Output of a DFT surrogate (not simulated directly).

Pb3I2OF2 in P-3m1; ML-r2SCAN+rVV10; electron effective mass 0.46 m_0
ordered GaTe0.375S0.625 in R3m; ML-r²SCAN; electron effective mass 0.42 m_0
KB15H3N17 in P21/c; ML-r2SCAN+rVV10; electron effective mass 0.85 m_0
MnP2O7 in P63/m; ML-r2SCAN+U; electron effective mass 5.4 m_0
HgIn2Te4 in I-4; ML-HSE06 with spin-orbit coupling where it matters, over all directions; electron effective mass 0.113 m_0
Cs2Al2Sb2O7 in P-3m1; ML-r²SCAN; electron effective mass 0.82 m_0
Rb16In7BiTe20 in P1; ML-r²SCAN; electron effective mass 1.68 m_0
Hg(IO3)2 in P21; ML-r²SCAN; electron effective mass 1.37 m_0
Cs2NiTe3 in P-62m; ML-r2SCAN+rVV10; electron effective mass 0.80 m_0
C9H10PBrO4 in P-1; ML-r2SCAN+rVV10; electron effective mass 6.5 m_0
Rb3PSe4 in Pnma; ML-r2SCAN+rVV10; electron effective mass 1.00 m_0
Rb3TlAt4 in R-3m; ML-r2SCAN+rVV10; electron effective mass 0.42 m_0
Rb3Sc3USe8 in R-3m; ML-r2SCAN+rVV10; electron effective mass 4.2 m_0
ZnF2 in P42/mnm; ML-r²SCAN; electron effective mass 0.44 m_0
C6H8N2O2 in P21/c; ML-r2SCAN+rVV10; electron effective mass 3.6 m_0
Ba3Sr9In4O16Cl4 in P422; ML-r²SCAN; electron effective mass 0.45 m_0